Estimated by a model fitted to DFT

1. Ba2HfS4(001) (I4/mmm) on SnTe(100) (Fm-3m): surrogate r²SCAN+rVV10 work of separation 0.5 J/m²
2. LaCuO3(11-20) (R-3c) on Ir2P(110) (Fm-3m): surrogate r²SCAN+rVV10 work of separation 2.1 J/m²
3. NbSi2(0001) (P6_222) on MoP(10-11) (P-6m2): surrogate r²SCAN+rVV10 work of separation 4.2 J/m²
4. FeRh(100) (Pm-3m) on TaRu(101) (P4/mmm): surrogate r²SCAN+rVV10 work of separation 4.11 J/m²
5. GaSe(0001) (P6_3/mmc) on KBr(110) (Fm-3m): surrogate r²SCAN+rVV10 work of separation 0.2 J/m²
6. Bi(0001) on MoC(10−10) (tungsten carbide structure): surrogate r²SCAN+rVV10 (remark: this method has passed no lab check, and failed one on pairs that react) work of separation 0.89 J/m²
7. InGaSb2(100) (P-4m2) [zincblende (110)] on AgCd2GaS4(100) (Pmn2_1): surrogate r²SCAN+rVV10 work of separation 0.55 J/m²
8. R-3m NaTlO2(10-14) on Fm-3m CaF2(111): surrogate r²SCAN+rVV10 work of separation 0.48 J/m²
9. RuAl(110) (Pm-3m) on KErTe2(10-11) (R-3m): surrogate r²SCAN+rVV10 (remark: this method failed a lab check: work of separation) work of separation 0.92 J/m²
10. LaYO3(001) (Pnma) on NaO(10-10) (P-62m): surrogate r²SCAN+rVV10 work of separation 1.84 J/m²
11. CrO2(101) (P4_2/mnm) on In(110) (I4/mmm): surrogate r²SCAN+rVV10 work of separation 1.58 J/m²
12. MoO2(101) (P4_2/mnm) on NbRh3(111) (Pm-3m): surrogate r²SCAN+rVV10 work of separation 3.31 J/m²
13. Co2Si(100) (Pnma) on GeS(001) (Pnma): surrogate r²SCAN+rVV10 (remark: this method failed a lab check: work of separation) work of separation 2.42 J/m²
14. I4/mcm Ta2Si(112) on F-43m InAs(111)A: surrogate r²SCAN+rVV10 (remark: this method failed a lab check: work of separation) work of separation 2.55 J/m²
15. P212121 Ag2SiO3(010) on R-3m KPrTe2(10-14): surrogate r²SCAN+rVV10 work of separation 1.38 J/m²
16. RuAl(110)/rock salt-structured ScN(001) stack: surrogate r²SCAN+rVV10 (remark: this method failed its lab check) work of separation 1.77 J/m²